At the ML-r2SCAN+rVV10 with HSE06 band edges level, the Tl (101̄0)/1L-BiOI contact (remark: this method failed a lab check) shows a Schottky barrier Φn of -0.5 eV.
At the ML-r²SCAN level, β-Ga₂O₃ (100) contacted by V₅Si₃ shows an interfacial energy γ of 1.0 J/m².
According to ML-r2SCAN+rVV10, bilayer CuTe₂Cl (remark: this method failed a lab check) has a work of separation of 0.33 J/m².
According to ML-r²SCAN, BP (001) contacted by LaPt₂ has an interfacial energy γ of 0.6 J/m².
According to ML-r²SCAN, Rh₆BSb₂ (space group C2/m, No. 12) has a resistivity ρ at 300 K of 45 micro-ohm cm.
According to ML-HSE06 + spin-orbit coupling, the InₓGa₁₋ₓN (x = 0.1875)/AlN interface on GaN(0001) (remark: this method failed a lab check) has a CBM of the second layer relative to the first layer of 1.7 eV.
At the ML-r2SCAN with HSE06's shift level, Ga₄₂Ge₇Te₂₂Se₂₉ glass (remark: a learned potential made the glass; this method failed a lab check) shows a predicted Tauc gap energy ET of 1.2 eV.
At the ML-HSE06 level, SrNi4Zn8 (space group I4/mmm) shows a predicted bandgap of 0.0 eV.
According to ML-r²SCAN, silver yttrium sulfide (AgYS₂) (space group R3̄m, No. 166) has an ε_inf of 6.2.
According to ML-HSE06, a B interstitial (Bᵢ) in Rb₃B₂As₃ (space group P2₁/m, No. 11) (remark: further charges may be stable) has a (+/0) charge transition level above the VBM of 0.7 eV.
According to ML-HSE06 + spin-orbit coupling, In0.25Al0.125Ga0.625As/GaAs0.875P0.125 on GaAs(110) (remark: this method failed a lab check) has a VBM of the first layer relative to the second layer of 0.1 eV.
According to ML-HSE06, lead silicide (PbSi₄) (space group P1̄, No. 2) has a predicted bandgap of 0.1 eV.
At the ML-r2SCAN+rVV10 level, a chalcopyrite MgGeAs₂ (100)/cubic TiPtSn (110) junction (remark: this method failed a lab check) shows a work of separation of 2.0 J/m².
According to ML-r²SCAN, (In₂O₃)₀.₃₅₂(Bi₂O₃)₀.₂₁₁(SiO₂)₀.₄₃₈ glass (remark: a learned potential made the glass) has a zero-frequency dielectric constant of 15.
At the ML-r2SCAN+rVV10 level, amorphous Ge73Te27 (remark: a learned potential made the glass) shows a ΔEf of 0.2 eV atom⁻¹.
According to ML-r²SCAN, lanthanum gallium oxide (LaGa₃O₆) (space group C2/m, No. 12) (temperature: 300) has a κL (avg., isotopically pure, 300 K, r2SCAN-BTE) of 8 W/(m·K).